Machine-learning estimates for known or invented materials.

We ran ML-r²SCAN with HSE06's shift on amorphous Si61Ca23Al10Na6 oxide (remark: a learned potential made the glass; this method failed a lab check) and found that its estimated Tauc band gap is 6.57 eV.
We ran ML-r²SCAN with HSE06's shift on melt-quenched amorphous B2O3–SiO2–P2O5 (48.8 mol% B2O3, 37.4 mol% SiO2, 13.8 mol% P2O5) (remark: a learned potential made the glass; this method failed a lab check) and found that its estimated Tauc band gap is 7.80 eV.
When amorphous Y75La14Al11 oxide is calculated with ML-r²SCAN with HSE06's shift (remark: a learned potential made the glass; this method failed a lab check), the estimated Tauc band gap is 5.31 eV.
When melt-quenched amorphous SnO2–Al2O3–In2O3–B2O3 (59.2 mol% SnO2, 20.4 mol% Al2O3, 12 mol% In2O3, 8.5 mol% B2O3) is calculated with ML-r²SCAN with HSE06's shift (remark: a learned potential made the glass; this method failed a lab check), the estimated Tauc band gap is 2.99 eV.